1. amorphous strontium-silicon (23 at.% Sr and 77 at.% Si): ML-r²SCAN with HSE06's shift (remark: a learned potential made the glass; this method failed a lab check) predicted Tauc gap 1.79 eV
2. amorphous As47Sn12Se41: ML-r²SCAN with HSE06's shift (remark: a learned potential made the glass; this method failed a lab check) predicted Tauc gap 0.98 eV
3. amorphous Pb44Ni43La11Si2 oxide: ML-r²SCAN with HSE06's shift (remark: a learned potential made the glass; this method failed a lab check) predicted Tauc gap 2.79 eV
4. amorphous Si33.3Ba3.7O48.5N14.5: ML-r²SCAN with HSE06's shift (remark: a learned potential made the glass; this method failed a lab check) predicted Tauc gap 5.49 eV
5. amorphous Si/Lu-doped HfO2 (13 cation % Si and 9 cation % Lu): ML-r²SCAN with HSE06's shift (remark: a learned potential made the glass; this method failed a lab check) predicted Tauc gap 5.60 eV
6. amorphous Ta-W-O (cation ratio Ta:W = 70:30): ML-r²SCAN with HSE06's shift (remark: a learned potential made the glass; this method failed a lab check) predicted Tauc gap 4.18 eV
7. amorphous germanium-tellurium-selenium (26 at.% Ge, 21 at.% Te and 53 at.% Se): ML-r²SCAN with HSE06's shift (remark: a learned potential made the glass; this method failed a lab check) predicted Tauc gap 1.25 eV
8. glassy silicon zirconium oxynitride (Zr/(Si+Zr) = 0.13, N/(N+O) = 0.86): ML-r²SCAN with HSE06's shift (remark: a learned potential made the glass; this method failed a lab check) predicted Tauc gap 3.55 eV
9. amorphous Si-doped Ta2O5 (15 cation % Si): ML-r²SCAN with HSE06's shift (remark: a learned potential made the glass; this method failed a lab check) predicted Tauc gap 4.77 eV
10. amorphous Ga42.1O47.5N10.4: ML-r²SCAN with HSE06's shift (remark: a learned potential made the glass; this method failed a lab check) predicted Tauc gap 3.01 eV
11. amorphous silicon-arsenic-selenium (17 at.% Si, 48 at.% As and 35 at.% Se): ML-r²SCAN with HSE06's shift (remark: a learned potential made the glass; this method failed a lab check) predicted Tauc gap 1.50 eV
12. amorphous Al-Ta-Ti-O (cation ratio Al:Ta:Ti = 57:35:8): ML-r²SCAN with HSE06's shift (remark: a learned potential made the glass; this method failed a lab check) predicted Tauc gap 4.55 eV
13. amorphous Nb22.7Ba11.4Y5.1O31N29.8: ML-r²SCAN with HSE06's shift (remark: a learned potential made the glass; this method failed a lab check) predicted Tauc gap 3.16 eV
14. amorphous Hf-Zn-Ta-O (cation ratio Hf:Zn:Ta = 46:28:26): ML-r²SCAN with HSE06's shift (remark: a learned potential made the glass; this method failed a lab check) predicted Tauc gap 4.90 eV
15. amorphous Al51Sr28Ti13Hf8 oxide: ML-r²SCAN with HSE06's shift (remark: a learned potential made the glass; this method failed a lab check) predicted Tauc gap 4.80 eV
16. amorphous Hf-Mg-Ge-O (cation ratio Hf:Mg:Ge = 50:30:20): ML-r²SCAN with HSE06's shift (remark: a learned potential made the glass; this method failed a lab check) predicted Tauc gap 5.29 eV